Properties predicted by machine learning (not simulated directly)

Compound	Space group	System	Functional	Remark	Result
Bi4AlTi4(31-2) surface	C2/m, no. 12	-	ML-RPBE	-	adsorption energy of N by RPBE -1.51 eV
InSeS3Cl	P2_12_12_1, no. 19	-	ML-r²SCAN	-	mean electron effective mass 1.60 m_e
ZnWO4(010)/FeInSe2(110) (I-42d) interface	-	-	ML-r²SCAN+rVV10	this method failed a lab check	work of separation 0.50 J/m²
amorphous (SiO2)0.571(Al2O3)0.19(GeO2)0.238	-	-	ML-r²SCAN	a learned potential made the glass	static dielectric constant 5.23
C3H10Cd2N2Se2	Cmc2_1, no. 36	-	ML-r²SCAN and r²SCAN+rVV10	-	electronic permittivity 3.72
K3SiTe3(010) surface	C2/m, no. 12	-	ML-r²SCAN	-	ionization energy 3.47 eV
Cu5Cr2B3S10	P2_1/c, no. 14	-	ML-r²SCAN	-	electronic permittivity by r2SCAN 9.4
Al2InAs3	Cc, no. 9	arsenic-site phosphorus (P_{As}), Δμ at the growth limit of lowest defect ΔHf	ML-r²SCAN+rVV10 with HSE06 band edges	further charges may be stable	formation energy with Fermi level in mid gap 0.13 eV
Hf3Eu3Ca3Sb5	P-3m1, no. 164	Sb_Ca + Ca_Sb antisite pair, charge: 0	ML-r²SCAN+rVV10	-	energy to exchange two nearby atoms 3.00 eV
MnGeAs	P4/nmm, no. 129	-	ML-GGA-PBEsol	-	phonon-limited resistivity at 300 K 53 μΩ cm
amorphous Al0.72Si0.17Zr0.11O0.94N0.46	-	-	ML-r²SCAN	a learned potential made the glass	static dielectric constant 10.4
ZrMg4Sc5	P4/mmm, no. 123	-	ML-r²SCAN	-	shear modulus 30.2 GPa
Ti2Ba3O7	Fmm2, no. 42	-	ML-r²SCAN, quasi-harmonic to first order	-	mean linear thermal expansion at 300 K by r2SCAN 11.3 10⁻⁶/K
amorphous Y37Al35Ta16Si12 oxide	-	-	an ML model of a learned potential	-	density 4.79 g/cm³
amorphous (B2O3)0.66(P2O5)0.14(Ta2O5)0.12(Al2O3)0.08	-	-	ML-r²SCAN+rVV10	a learned potential made the glass	Young's modulus 44.0 GPa
NbCuF6	Fm-3m, no. 225	-	ML-r²SCAN	-	bulk modulus 53 GPa
YHBr2	C2/m, no. 12	-	ML-HSE06 with spin-orbit coupling	-	estimated band gap 4.63 eV
lanthanum oxyselenide(103) surface	I4/mmm, no. 139	from the bulk band edges	ML-r²SCAN	-	ionization energy 4.46 eV
Sr2Zn3Hg3O12	R3	-	ML-r²SCAN	-	bulk modulus 89 GPa
amorphous C71H29 (mass density 2.481 g cm⁻³)	-	-	ML-r²SCAN+rVV10	a learned potential made the glass	formation energy 0.35 eV/atom
SnLaF7	P2_1, no. 4	-	ML-r²SCAN and HSE06	-	static dielectric constant 6.7
Ni3B(010)/Mn3Ga(001) interface	-	-	ML-r²SCAN+rVV10	this method failed a lab check	work of separation 4.95 J/m²
Ga4Ca3As5(102) surface	Pm, no. 6	from the bulk band edges	ML-HSE	-	ionization energy 3.77 eV
Sn2CBr3	C2/m	-	ML-HSE	-	estimated band gap 1.34 eV
crystalline HfTa/a-ZrO2 interface	-	-	ML-r²SCAN	a learned potential made the glass; this method failed a lab check	effective work function 3.63 eV
amorphous Al0.6Nb0.4O1.9 on 4H-SiC	-	-	ML-r²SCAN with hybrid band edges	a learned potential made the glass; this method failed a lab check	electron barrier 0.14 eV
Ni2YSrAs2	P-3m1, no. 164	-	ML-r²SCAN	-	bulk modulus 92 GPa
HfSi2 on β-Ga2O3(010)	-	-	ML-r²SCAN with HSE06 band edges	this method failed a lab check	electron barrier 0.08 eV
Lu2Dy3Se7	C2/m, no. 12	-	ML-r²SCAN	-	formation energy -2.14 eV/atom
In2Sc6N5	P6_3/mmc, no. 194	In_Sc + Sc_In antisite pair, charge: 0	ML-r²SCAN	-	energy to exchange two nearby atoms 3.89 eV
Na14NbVO12	R3	-	ML-HSE	-	static dielectric constant 9.3
cesium	Fm-3m, no. 225	single calcium impurity atom	ML-r²SCAN	-	heat of solution from its element 0.74 eV